A: CuIr2Te3.86S0.14 has an ML-estimated Debye temperature θ_D of 160 kelvin.

A: Ti0.24Mg0.76N has an ML-estimated bandgap of 2.8 eV.